Estimated by a model fitted to DFT

ML-predicted HSE06 run on polar orthorhombic HfO2 (Pca21), Co interstitial immediately neighbouring the H interstitial finished: pair binding energy (Co_i(-1) + H_i(-1) → Co_i–H_i(-2)) = 0.37 eV
ML-predicted HSE06 run on zinc-blende GaSb, complex of Al in place of one Ga atom and substitutional Al on the Ga sublattice finished: pair binding energy at total charge 0 = -0.03 eV
ML-estimated r2SCAN run on ZnO, Se on the O site paired with a O vacancy in the 0 charge state, wurtzite finished: hopping barrier for long-range diffusion = 2.82 eV
estimated HSE06 run on beta-Si3N4, Ti on the Si site beside As at a N site finished: binding energy (positive if they attract) (As_N(+2) + Ti_Si(0) → As_N–Ti_Si(+2)) = 0.97 eV
estimated HSE06 run on wurtzite GaN (P63mc), B_Ga-Si_N pair (remark: shallow levels aren't counted) finished: +1/0 charge-state transition energy above the VBM = 1.29 eV
surrogate r2SCAN run on ZrO2 (P42/nmc), migration of interstitial N, tetragonal, charge -1 finished: hopping barrier for long-range diffusion = 1.35 eV
estimated HSE06 run on α-quartz SiO2, one Cu atom in place of a host Si atom immediately neighbouring the V_O defect (remark: shallow levels aren't counted) finished: transition level for +1/-1 relative to the VBM = 2.45 eV
ML-estimated HSE06 run on BAs (F-43m), interstitial Hf atom in charge state 0, zinc-blende finished: energy barrier for diffusion (excluding formation) = 2.61 eV
estimated HSE06 run on zinc-blende GaAs, nearest-neighbor pair of tungsten replacing a gallium atom and substitutional sodium on the gallium sublattice finished: binding energy for Na_Ga(-1) + W_Ga(+2) → Na_Ga–W_Ga(+1) = 1.42 eV
ML-predicted HSE06 run on TiO2 (P42/mnm), Mo migration by the interstitial mechanism, rutile, charge +4 finished: diffusion barrier = 1.63 eV
surrogate HSE06 run on InGaZnO4 (P2/m), V_In vacancy beside Nb on the Zn site, an ordered alloy finished: binding energy (positive if they attract) (between neutral defects) = 6.7 eV
ML-HSE06 run on bixbyite In2O3, S_O substitutional defect directly beside the N-on-O substitution (remark: shallow levels aren't counted) finished: thermodynamic charge transition level (+1/-1) from the valence band = 2.43 eV
surrogate HSE06 run on Al2O3 (R-3c), 0 state of the interstitial S atom, corundum finished: diffusion barrier = 1.5 eV
ML-estimated HSE06 run on HfSiO4 (I41/amd), Nb_Si-P_Hf pair (remark: shallow levels aren't counted) finished: 0/-1 charge-state transition energy above the VBM = 4.92 eV
surrogate HSE06 run on SiGe, ordered as zinc blende (the real alloy is random), Al_Ge-C_Si pair finished: binding energy with pair and constituents neutral = 0.38 eV
ML-estimated HSE06 run on HfZrO4 (Pc), single N atom replacing O next to the As-on-Zr substitution, an ordered alloy (remark: shallow levels aren't counted) finished: ε(0/-2) referenced to the valence band edge = 3.89 eV